Estimates, from a fitted model

# ML-estimated band gap [electronvolts]
Fe₀.₇Mn₀.₃Br₂ = 4.0
BBr₁.₂Cl₁.₈ = 5.2
K2CaH12S2O14 = 7.0
Cs₂AgBiBr₁.₆I₄.₄ (Fm3̄m, No. 225) = 2.0
SnTe₃ = 0.51
NaSrPO4 = 7.4
K3TlBr6 = 2.5
CaKCClO₃ = 6.5
Sm₂P₉Pb₆Cl₃O₂₁ = 4.0
BiTiS₃ = 0.52
CeRb₂I₂Cl₄ (Fm3̄m, No. 225) = 2.9
Cr₂SiSnTe₆ = 0.25
CaNb2VO7 (Fd-3m) = 1.2
Gd₇Rb₃BCl₂₀ = 2.3
MoRh2O5 = 0.80
TcGd₂H₄Cl₂O₆ = 2.6